PbY4Ti3O14 (space group R-3m) was studied in ML-r2SCAN shifted to the HSE06 gap, where its estimated offset of the absorption onset above the band gap equals 0.275 eV.